At the ML-r²SCAN with HSE06 band edges level, cobalt at the copper position (CoCu) in wurtz-stannite Cu2CdSiSe4 (defect formation energy minimized over growth conditions) (remark: further charges may be stable) shows a defect formation energy with E_F halfway between the VBM and CBM of 0.6 eV. According to an ML model of the study of a defect (r²SCAN, against HSE06's band edges), thallium at an interstitial site (Tl_i) in lithium tin oxide Li6Sn2O7 (space group P-1, No. 2) (remark: further charges may be stable) has a defect formation enthalpy at mid-gap E_F under the growth conditions most favourable to the defect of 3.0 eV. According to ML-r²SCAN with HSE06 band edges, strontium at the silver position (SrAg) in AgAl3As2Se2 (space group P-4m2, No. 115) (defect formation energy minimized over growth conditions) (remark: further charges may be stable) has a defect formation energy with E_F halfway between the VBM and CBM of 1.8 eV. At the ML-r²SCAN with HSE06 band edges level, F on Te's site in In6TeO12 (space group R-3) (in the growth that favours it most) (remark: further charges may be stable) shows a defect formation energy with E_F halfway between the VBM and CBM of 7.7 eV. According to an ML model of the study of a defect (r²SCAN, against HSE06's band edges), hydrogen at an interstitial site (H_i) in barium titanium oxide BaTi4O9 (space group Pmmn, No. 59) (remark: further charges may be stable) has a defect formation enthalpy at mid-gap E_F under the growth conditions most favourable to the defect of -0.1 eV. According to an ML model of the study of a defect (r²SCAN+rVV10, against HSE06's band edges), oxygen at the selenium position (OSe) in ordered Mg0.8Cd0.2Se (space group R3m, No. 160) (remark: further charges may be stable) has a defect formation enthalpy at mid-gap E_F under the growth conditions most favourable to the defect of 1.3 eV. At the ML model of the study of a defect (r²SCAN, against HSE06's band edges) level, phosphorus at the silicon position (PSi) in SiC (space group P63mc, No. 186) (remark: further charges may be stable) shows a defect formation enthalpy at mid-gap E_F under the growth conditions most favourable to the defect of 0.1 eV. According to an ML model of the study of a defect (r²SCAN+rVV10, against HSE06's band edges), interstitial Br in InGeSe3 (space group P-31m) (remark: further charges may be stable) has a defect formation enthalpy at mid-gap E_F under the growth conditions most favourable to the defect of 1.9 eV. At the ML model of the study of a defect (r²SCAN, against HSE06's band edges) level, hydrogen at an interstitial site (H_i) in barium indium phosphide Ba3In2P4 (space group C2/c, No. 15) (remark: further charges may be stable) shows a defect formation enthalpy at mid-gap E_F under the growth conditions most favourable to the defect of 1.0 eV. According to ML-r²SCAN with HSE06 band edges, zinc at the gallium position (ZnGa) in calcium gallium nitride Ca6GaN5 (space group P63/mcm, No. 193) (defect formation energy minimized over growth conditions) (remark: further charges may be stable) has a defect formation energy with E_F halfway between the VBM and CBM of 1.1 eV. According to ML-r²SCAN+rVV10 with HSE06 band edges, Cl on S's site in AgInTeS (space group Cc) (in the growth that favours it most) (remark: further charges may be stable) has a defect formation energy with E_F halfway between the VBM and CBM of 0.7 eV. According to ML-r²SCAN with HSE06 band edges, copper at the zinc position (CuZn) in ordered Cd0.5Zn0.5O (space group Pna21, No. 33) (defect formation energy minimized over growth conditions) (remark: further charges may be stable) has a defect formation energy with E_F halfway between the VBM and CBM of 0.7 eV. At the ML model of the study of a defect (r²SCAN, against HSE06's band edges) level, boron at the silicon position (BSi) in Si19Te8 (space group R3c, No. 161) (remark: further charges may be stable) shows a defect formation enthalpy at mid-gap E_F under the growth conditions most favourable to the defect of 1.0 eV. According to ML-r²SCAN with HSE06 band edges, Sb on Sn's site in Be2SnGeAs4 (space group I-4) (in the growth that favours it most) (remark: further charges may be stable) has a defect formation energy with E_F halfway between the VBM and CBM of 0.8 eV. According to ML-r²SCAN with HSE06 band edges, samarium at the strontium position (SmSr) in strontium tantalum oxide Sr4Ta2O9 (space group P63/m, No. 176) (defect formation energy minimized over growth conditions) (remark: further charges may be stable) has a defect formation energy with E_F halfway between the VBM and CBM of -1.1 eV. According to ML-r²SCAN+rVV10 with HSE06 band edges, lithium at the cadmium position (LiCd) in CdInPSe (space group R3m, No. 160) (defect formation energy minimized over growth conditions) (remark: further charges may be stable) has a defect formation energy with E_F halfway between the VBM and CBM of 0.7 eV.